Machine-learning estimates, not calculations

| crystal | theory | remark | work of separation per unit area [J m-2] |
|---|---|---|---|
| cubic Nb(111) grown on cubic Pd(111) | ML-predicted r²SCAN+rVV10 | - | 4.51 |
| cubic YIr2(110) grown on monoclinic HfS3(001) | ML-predicted r²SCAN+rVV10 | this method failed a lab check: work of separation | 2.21 |
| cubic LaRh2(111) grown on cubic Ca(100) | ML-predicted r²SCAN+rVV10 | - | 1.97 |
| cubic ThRh3(100) grown on orthorhombic BaZnOS(001) | ML-predicted r²SCAN+rVV10 | this method failed a lab check: work of separation | 1.77 |